Pt$_{5}$Pd$_{2}$Ga$_{2}$Sc$_{4}$ in Cmmm by ML-r2SCAN meta-GGA => enthalpy of formation -1.1 eV per atom
crystalline Ta$_{3}$GaN$_{4}$/a-HfO$_{2}$ by ML-r2SCAN meta-GGA (remark: a learned potential made the glass) => W$_{sep}$ (unrelaxed) 1.6 J/m^2
Mn$_{2}$Ti$_{4}$Sc$_{2}$Sb in Cmmm by ML-r2SCAN meta-GGA => bulk elastic modulus 80 GPa
Ag$_{3}$LiO$_{4}$(201) surface in P$\bar{1}$ by ML-r2SCAN meta-GGA => work function φ 5.7 eV
non-crystalline B-Ta-Al (42 at.% Ta and 12 at.% Al, balance B) by ML-r2SCAN meta-GGA (remark: a learned potential made the glass) => ΔE$_{f}$ -0.3 eV per atom
GeAsSe in Pnna, F incorporated on the Se sublattice ($\mathrm{F_{Se}}$) by ML-r2SCAN+rVV10 with HSE06 band edges (remark: further charges may be stable) => acceptor ionization energy (1-/0) 1.3 eV
Ga$_{2}$Ca$_{2}$SrAs$_{4}$ in Pnma, As vacancy ($\mathrm{V_{As}}$) diffusion, ion charge: -3, path: the easiest by ML-r2SCAN+rVV10 on a learned potential's paths => E$_{mig}$ 0.9 eV
NaEuMo2O8 in I-4 by ML-r2SCAN meta-GGA => m$_{e}$* 28 m_0
2L-ZrTiS$_{4}$ by ML-r2SCAN+rVV10 (remark: this method failed a lab check) => work of separation 0.30 J/m^2
Rh$_{4}$ZnCaSe$_{8}$ in I4cm, single Rh ↔ Ca site swap, charge: 0 by ML-r2SCAN+rVV10 => formation energy of a pair of neighbouring anti-site defects 2.0 eV
MoHgSe$_{2}$S$_{2}$(211) surface in I4$_{1}$/a by ML-r2SCAN+rVV10 => IP 5.7 eV
non-crystalline Hf$_{23.9}$Ba$_{20.4}$O$_{30.6}$N$_{25.1}$ by ML-r2SCAN meta-GGA (remark: a learned potential made the glass) => dielectric constant κ (static) 17
Sb$_{2}$Se$_{3}$(100) covered by CaTe(100), fit 2 by ML-r2SCAN+rVV10 (remark: this method failed a lab check) => work of separation 0.3 J/m^2
Mg2Mn2Ru2O9 in P-3c1 by ML-HSE06 hybrid DFT => estimated E$_{gap}$ 1.2 eV
Ta$_{2}$Fe$_{2}$SrO$_{9}$ in I4/mmm, neutral O-site vacancy ($\mathrm{V_{O}}$), O-rich regime by ML-r2SCAN meta-GGA => energy of formation 3.8 eV
PtNd$_{2}$RaO$_{5}$ in P4/mbm, antisite Ra on the Nd sublattice ($\mathrm{Ra_{Nd}}$) by ML-HSE06 hybrid DFT (remark: further charges may be stable; 4f levels left out) => acceptor ionization energy (1-/0) 0.4 eV